Neural-network predictions for materials that may not exist (not first-principles results):

formula  space group  case  theory  surface energy [J/m2]
Cu1 F2(111)  P4<sub>2</sub>/mnm, No. 136  -  ML-r2SCAN  0.5
Sr2AuGa2  C2/m  (100) surface  ML-r2SCAN  0.6
La1 Pd1 Ru5(001)  P4/mmm, No. 123  -  ML-r2SCAN  1.2
Cr1 Mo6 Nb9 Ta8(11-20)  P-3m1, No. 164  -  ML-r2SCAN  2.6
Li1 Nb13 O33(001)  C2/m, No. 12  -  ML-r2SCAN  0.7
Ag2 In1 Rh1(111)  F-43m, No. 216  -  ML-r2SCAN  1.1
Al1 Ge1 Zr1(021)  Cmcm, No. 63  -  ML-r2SCAN  1.4
Sc3FeAs4  P-3m1  (10-12) surface  ML-r2SCAN  0.9
Cs2HgI4  P21/m  (001) surface  ML-r2SCAN+rVV10  0.2
Al3 Ba1 O6(100)  P2<sub>1</sub>/m, No. 11  -  ML-r2SCAN  0.7
Ca3 Cu1 Zn3(11-2)  C2/m, No. 12  -  ML-r2SCAN  0.7
Br16 Cd3 Mg1 Sb8 Si2(11-20)  P3m1, No. 156  -  ML-r2SCAN+rVV10  0.3